Compound; Theory; Electron barrier [eV]
CaMoO4(112)/Ru(0001) interface; ML-r2SCAN+rVV10 with HSE06 band edges; 0.81